Surrogate-model predictions

crystal  space group  case  functional  remark  result
Hf0.5Zr0.5O2 in hafnia's polar orthorhombic form, with Hf and Zr in alternate (001) planes  -  In_Hf-N_i pair  estimated HSE06  -  energy gain upon In_Hf(-1) + N_i(+2) → In_Hf–N_i(+1) 0.69 eV
monoclinic ZrO2  -  tantalum at a zirconium site next to an extra, interstitial beryllium atom  surrogate HSE06  shallow levels aren't counted  location of ε(+1/0) above the valence band edge 4.51 eV
ZnO  -  interstitial Lu atom with charge +3, wurtzite  ML-estimated r2SCAN  -  long-range migration barrier 1.14 eV
SiGe, ordered as zinc blende (the real alloy is random)  -  complex of a single N atom replacing Si and Be substituting for Ge at nearest-neighbour separation  ML-predicted HSE06  -  stabilization energy of the pair in Be_Ge(-2) + N_Si(+1) → Be_Ge–N_Si(-1) 1.2 eV
hexagonal BN  -  complex of Al on the B site and a Zn atom occupying a B site  ML-HSE06  -  fixed-charge binding energy for Al_B(0) + Zn_B(+1) → Al_B–Zn_B(+1) 0.54 eV
alpha-quartz GeO2  P3121  F_O-Lu_Ge pair  ML-HSE06  -  reaction energy gain for F_O(+1) + Lu_Ge(-1) → F_O–Lu_Ge(0) 1.88 eV
wurtzite BeO  -  Ta in interstitial configuration in the +5 charge state  estimated HSE06  -  migration barrier 2.77 eV
wurtzite AlN  -  1NN complex of a vacancy left by a missing Al atom with a vacant Al site  surrogate HSE06  -  binding energy of the pair in charge state +2 0.52 eV
germanium  -  nearest-neighbour pair of Si occupying one Ge site and C at an interstitial site  ML-predicted HSE06  shallow levels aren't counted  +1/0 charge-state transition energy above the VBM 0.04 eV
YOF  R-3m  migration of interstitial Ca, rhombohedral, charge +2  surrogate HSE06  -  migration barrier 1.87 eV
4H-SiC  -  Sn on the Si site beside Fe replacing a Si atom  estimated HSE06  -  binding energy for E_F pinned at the conduction band's bottom -0.05 eV
wurtzite GaN  -  Y replacing a Ga atom beside Mn at a Ga site  surrogate HSE06  shallow levels aren't counted  transition level above valence band (+2/+1) 0.39 eV
α-Al2O3  -  F_O substitution next to phosphorus on the oxygen site  ML-HSE06  -  binding energy when E_F lies at the conduction band's bottom 0.65 eV
GaAs  F-43m  iron migration by the vacancy mechanism, zinc-blende, on Ga's site, paired with a vacancy of Ga, charge -2  surrogate r2SCAN  -  kinetic barrier to long-range diffusion 2.05 eV
In2O3  -  C_O–V_O pair with charge +2, bixbyite  ML-HSE06  -  activation energy for migration 1.84 eV
monoclinic Ga2O3  -  complex of zinc in place of one gallium atom and a cobalt interstitial  estimated HSE06  -  binding energy when E_F lies at mid-gap 1.2 eV
hafnon, HfSiO4  -  nearest-neighbor pair of Zr on the Hf site and Cd on the Si site  ML-predicted HSE06  -  binding energy (positive if they attract) (Cd_Si(-1) + Zr_Hf(0) → Cd_Si–Zr_Hf(-1)) 0.21 eV
B3 AlAs  -  nearest-neighbor pair of iron substituting for aluminum and calcium at an aluminum site  surrogate HSE06  -  energy released by the reaction Ca_Al(-1) + Fe_Al(-1) → Ca_Al–Fe_Al(-2) -0.26 eV
C-type Y2O3  -  Ge substituting for Y and the N_i defect on neighbouring sites  ML-predicted HSE06  -  binding energy (positive if they attract) (Ge_Y(+1) + N_i(+3) → Ge_Y–N_i(+4)) 0.76 eV
α-quartz SiO2  -  I_O-C_i pair  ML-predicted HSE06  -  energy released by the reaction I_O(+1) + C_i(+2) → I_O–C_i(+3) -1.07 eV
HfO2  P21/c  Hf-site P with an adjacent Hf vacancy in charge state -3, monoclinic  ML-estimated HSE06  -  migration energy 4.72 eV
orthorhombic Si2N2O  -  Ga atom at an interstitial site, q = +3  surrogate HSE06  -  migration barrier 0.74 eV
2H-WSe2  -  Ag in place of one W atom paired with Zn substituting for W  estimated HSE06  shallow levels aren't counted  (-1/-2) level measured from the valence band maximum 0.83 eV
NiSi2  -  F_Ni with a neighbouring V_Ni, fluorite-type  ML-predicted r2SCAN  -  migration energy 2.75 eV
rock-salt MgO  -  As on O's site next to Ga on Mg's site  ML-HSE06  shallow levels aren't counted  E_C − ε(+6/+4) 6.44 eV
Si  -  mobile interstitial Cr [+1], diamond-cubic  ML-predicted r2SCAN  -  rate-limiting migration barrier 0.75 eV
zinc-blende GaP  -  vacancy of Ga next to a vacancy of Ga  estimated HSE06  -  binding energy with pair and constituents neutral 1.09 eV
zinc-blende CdTe  F-43m  C on the Te sublattice next to substitutional Re on the Cd site  surrogate HSE06  -  complex binding energy for total charge +1 0.37 eV
2H-MoS2  -  first-neighbour pair formed by the Ta_Mo substitutional defect and one Hf atom in place of a host Mo atom  ML-HSE06  shallow levels aren't counted  E(-1/-2) − E_VBM 0.58 eV
diamond (C)  -  nearest-neighbor pair of Sn at a C site and Ba on the C site  ML-estimated HSE06  shallow levels aren't counted  transition level above valence band (0/-1) 4.24 eV